Estimates for ideal, clean interfaces

compound; functional; remark; work of separation [J/m²]
Mg(0001) on BaSO4(100) (baryte structure); estimated r²SCAN+rVV10; this method failed a lab check: a work of adhesion's change between two substrates; 0.6
I41/amd Mo2N(101) on Pnma Ni2Ge(001); estimated r²SCAN+rVV10; -; 5
SrIn2P2(0001) [P63/mmc]/Cs2PtCl6(111) [Fm-3m] interface; estimated r²SCAN+rVV10; -; 0.7
Cr2AlC(10-10) [P63/mmc]/YPt3(110) [Pm-3m] interface; estimated r²SCAN+rVV10; -; 3.3
AgGaS2(101) [I-42d]/KH(110) [Fm-3m] interface; estimated r²SCAN+rVV10; -; 0.8
C2/m Ni3Sn4(001) on Pm-3m ThTe(100); estimated r²SCAN+rVV10; -; 3.2
Pmn21 Cu2CdGeS4(110) on P63mc AlN(10-10); estimated r²SCAN+rVV10; -; 0.9
FeAl3Si2(110) [Pbcn]/Sr2Si(010) [Pnma] interface; estimated r²SCAN+rVV10; this method failed a lab check: work of separation; 1.7
Fm-3m ScSe(100) on P4/nmm WO3(001); estimated r²SCAN+rVV10; this method failed a lab check: work of separation; 1.3
Fddd SrN6(001) on R-3m CuGaO2(01-12); estimated r²SCAN+rVV10; -; 0.8
P21/m Nb2Se3(10-1) on Pm-3m MgAu(110); estimated r²SCAN+rVV10; -; 0.9
Na(110) [Im-3m]/Pr2O2Te(101) [I4/mmm] interface; estimated r²SCAN+rVV10; this method failed a lab check: work of separation; 0.6